Q: What does ML-r2SCAN+rVV10 with HSE06 band edges give for a hexagonal Ta₂GaC (0001)/hexagonal SrAgP (101̄0) Schottky contact (remark: this method failed a lab check)?
A: The electron barrier is 1.0 eV.

Task: estimate the ML-r2SCAN+rVV10 with HSE06 band edges result for P42/nmc ZrO2(001) on P4/nmm ThOS(001).
Answer: valence offset (film less substrate) -2.3 eV